{"compound": "Ga2BAs", "space_group": "I-42d", "system": "(100) surface", "method": "ML-DFT (r2SCAN)", "ionization energy [eV]": 4.75}
{"compound": "junction between In0.4375Ga0.5625As0.875P0.125 and AlAs grown on InP(001)", "method": "ML-HSE06 with spin–orbit coupling", "remark": "this method failed a lab check", "hole barrier from the first layer into the second [eV]": 0.39}
{"compound": "Mg4SbNI2", "space_group": "Cc", "system": "temperature: 300", "method": "ML-r²SCAN+rVV10", "mean lattice thermal conductivity with one isotope of each element at 300 K by the Boltzmann equation in r2SCAN [W/(m K)]": 1.38}
{"compound": "ordered Mg0.5Cd0.5Mn2AsO4", "space_group": "I-42m", "method": "ML-r²SCAN+U", "bulk modulus [GPa]": 90}
{"compound": "Ca4PrSbAs2O5", "space_group": "I4mm", "system": "at 300 K", "method": "ML-r²SCAN+rVV10", "isotopically pure lattice thermal conductivity [W/(m K)]": 3.3}
{"compound": "Rb2MgIn18Sn4Cl30", "space_group": "P2_1", "method": "ML-r²SCAN+rVV10", "shear modulus [GPa]": 6.5}
{"compound": "rhombohedral Ga7Te10 (01-12) covered by cubic RbBr (100)", "method": "ML-r²SCAN+rVV10", "remark": "this method failed a lab check", "work of separation [J/m²]": 0.25}
{"compound": "junction between Si0.28125Bi0.71875 and GeSn (9.375% Sn) grown on Si0.5Ge0.5(001)", "method": "ML-HSE06 with spin–orbit coupling", "remark": "this method failed a lab check", "electron barrier from the first layer into the second [eV]": 0.13}